Estimated by a model fitted to DFT

| Crystal | Space group | Case | Theory | Result |
|---|---|---|---|---|
| C | Fd-3m | one N atom in an interstitial position as a nearest neighbour of a vacancy on the C sublattice | ML-predicted HSE06 | fixed-charge binding energy (q = +2) 5.91 eV |
| monoclinic HfO2 | P21/c | Mg in place of one Hf atom beside substitutional Li on the Hf sublattice | ML-estimated HSE06 | charge-neutral pair binding energy 1.12 eV |
| sapphire (Al2O3) | - | one P atom in place of a host Al atom as a nearest neighbour of a single Fe atom replacing Al | ML-estimated HSE06 | binding energy (positive if they attract) (Fe_Al(-2) + P_Al(-4) → Fe_Al–P_Al(-6)) -0.68 eV |
| zinc-blende GaAs | - | complex of a Sr atom occupying a Ga site and a Cr atom at an interstitial site | estimated HSE06 | binding energy for Sr_Ga(-1) + Cr_i(+1) → Sr_Ga–Cr_i(0) 0.57 eV |